Surrogate-model predictions

ML-HSE06 + SOC run on interface of In0.3125Ga0.6875P0.4375Sb0.5625 with In0.625Ga0.375As0.8125P0.1875, (110) orientation, at the in-plane lattice constant of In0.3125Ga0.6875As (remark: this method failed a lab check) finished: ΔEc (In0.625Ga0.375As0.8125P0.1875 relative to In0.3125Ga0.6875P0.4375Sb0.5625) = -0.48 eV
ML-HSE06 + SOC run on GaAs/GaP on Ge(110) (remark: this method failed a lab check) finished: ΔEc (GaP relative to GaAs) = 0.12 eV
ML-HSE06 + SOC run on interface of AlAs0.5P0.5 with In0.5625Ga0.4375As, (110) orientation, at the in-plane lattice constant of InAs (remark: this method failed a lab check) finished: ΔEc (In0.5625Ga0.4375As relative to AlAs0.5P0.5) = -0.57 eV
ML-HSE06 + SOC run on In0.875Al0.125As0.1875P0.8125/Al0.375Ga0.625As0.8125Sb0.1875 on GaAs(001) (remark: this method failed a lab check) finished: ΔEc (Al0.375Ga0.625As0.8125Sb0.1875 relative to In0.875Al0.125As0.1875P0.8125) = 0.40 eV
ML-HSE06 + SOC run on interface of Zn0.1875Cd0.8125S with Si0.21875Ge0.71875Sn0.0625, (110) orientation, at the in-plane lattice constant of GaAs (remark: this method failed a lab check) finished: ΔEc (Si0.21875Ge0.71875Sn0.0625 relative to Zn0.1875Cd0.8125S) = 0.40 eV
ML-HSE06 + SOC run on In0.5Al0.3125Ga0.1875Sb/InSb on InAs0.3125Sb0.6875(110) (remark: this method failed a lab check) finished: ΔEc (InSb relative to In0.5Al0.3125Ga0.1875Sb) = -0.17 eV
ML-HSE06 + SOC run on interface of Al0.875Ga0.125As0.375Sb0.625 with Al0.4375Ga0.5625As0.625P0.375, (001) orientation, at the in-plane lattice constant of In0.5Ga0.5P (remark: this method failed a lab check) finished: ΔEc (Al0.4375Ga0.5625As0.625P0.375 relative to Al0.875Ga0.125As0.375Sb0.625) = 0.15 eV
ML-HSE06 + SOC run on interface of Si0.09375Ge0.90625 with Si0.9375Sn0.0625, (001) orientation, at the in-plane lattice constant of Si0.75Ge0.25 (remark: this method failed a lab check) finished: ΔEc (Si0.9375Sn0.0625 relative to Si0.09375Ge0.90625) = -0.39 eV
ML-HSE06 + SOC run on interface of Zn0.1875Cd0.8125Se with Cd0.5625Mg0.4375Se, (110) orientation, at the in-plane lattice constant of InAs (remark: this method failed a lab check) finished: ΔEc (Cd0.5625Mg0.4375Se relative to Zn0.1875Cd0.8125Se) = 0.42 eV
ML-HSE06 + SOC run on interface of InAs0.5P0.5 with AlAs0.5625Sb0.4375, (001) orientation, at the in-plane lattice constant of InP (remark: this method failed a lab check) finished: ΔEc (AlAs0.5625Sb0.4375 relative to InAs0.5P0.5) = 0.80 eV
ML-HSE06 + SOC run on In0.9375Ga0.0625P/In0.375Al0.125Ga0.5As0.5625P0.4375 on GaAs(110) (remark: this method failed a lab check) finished: ΔEc (In0.375Al0.125Ga0.5As0.5625P0.4375 relative to In0.9375Ga0.0625P) = 0.20 eV
ML-HSE06 + SOC run on interface of Al0.75Ga0.25Sb with In0.625Al0.125Ga0.25As0.0625P0.9375, (001) orientation, at the in-plane lattice constant of GaAs (remark: this method failed a lab check) finished: ΔEc (In0.625Al0.125Ga0.25As0.0625P0.9375 relative to Al0.75Ga0.25Sb) = 0.11 eV
ML-HSE06 + SOC run on interface of Ga0.75Al0.25As0.375Sb0.625 with In0.6875Al0.3125As0.875Sb0.125, (001) orientation, at the in-plane lattice constant of GaSb (remark: this method failed a lab check) finished: ΔEc (In0.6875Al0.3125As0.875Sb0.125 relative to Ga0.75Al0.25As0.375Sb0.625) = -0.38 eV
ML-HSE06 + SOC run on interface of Zn0.5Cd0.5Se with Hg0.3125Zn0.5Mg0.1875S0.5625Te0.4375, (001) orientation, at the in-plane lattice constant of InP (remark: this method failed a lab check) finished: ΔEc (Hg0.3125Zn0.5Mg0.1875S0.5625Te0.4375 relative to Zn0.5Cd0.5Se) = 0.03 eV
ML-HSE06 + SOC run on interface of In0.3125Al0.4375Ga0.25N with ZnO, (10−10) orientation, at the in-plane lattice constant of GaN (remark: this method failed a lab check) finished: ΔEc (ZnO relative to In0.3125Al0.4375Ga0.25N) = -0.02 eV
ML-HSE06 + SOC run on interface of Al0.875Ga0.125Sb with InP, (001) orientation, at the in-plane lattice constant of AlSb (remark: this method failed a lab check) finished: ΔEc (InP relative to Al0.875Ga0.125Sb) = -1.02 eV
ML-HSE06 + SOC run on interface of Si0.125Ge0.75Sn0.125 with GaAs0.1875P0.8125, (001) orientation, at the in-plane lattice constant of GaAs (remark: this method failed a lab check) finished: ΔEc (GaAs0.1875P0.8125 relative to Si0.125Ge0.75Sn0.125) = 0.10 eV
ML-HSE06 + SOC run on interface of Si0.53125Ge0.46875 with Si0.8125Ge0.1875, (001) orientation, at the in-plane lattice constant of Si0.875Ge0.125 (remark: this method failed a lab check) finished: ΔEc (Si0.8125Ge0.1875 relative to Si0.53125Ge0.46875) = -0.12 eV
ML-HSE06 + SOC run on interface of In0.625Al0.375As0.875P0.125 with AlAs0.375Sb0.625, (001) orientation, at the in-plane lattice constant of InP (remark: this method failed a lab check) finished: ΔEc (AlAs0.375Sb0.625 relative to In0.625Al0.375As0.875P0.125) = 0.52 eV
ML-HSE06 + SOC run on interface of CdSe with AlSb, (110) orientation, at the in-plane lattice constant of InAs (remark: this method failed a lab check) finished: ΔEc (AlSb relative to CdSe) = 1.24 eV
ML-HSE06 + SOC run on AlAs0.4375P0.5625/In0.25Al0.75As0.625P0.375 on Hg0.4375Mg0.5625S(110) (remark: this method failed a lab check) finished: ΔEc (In0.25Al0.75As0.625P0.375 relative to AlAs0.4375P0.5625) = 0.27 eV
ML-HSE06 + SOC run on interface of CdS0.4375Se0.3125Te0.25 with GaSb, (001) orientation, at the in-plane lattice constant of InP (remark: this method failed a lab check) finished: ΔEc (GaSb relative to CdS0.4375Se0.3125Te0.25) = 0.79 eV
ML-HSE06 + SOC run on interface of CdSe with Hg0.5Zn0.5S, (001) orientation, at the in-plane lattice constant of GaAs (remark: this method failed a lab check) finished: ΔEc (Hg0.5Zn0.5S relative to CdSe) = -0.14 eV
ML-HSE06 + SOC run on interface of In0.625Al0.3125Ga0.0625P with GaAs, (001) orientation, at the in-plane lattice constant of InP (remark: this method failed a lab check) finished: ΔEc (GaAs relative to In0.625Al0.3125Ga0.0625P) = -0.49 eV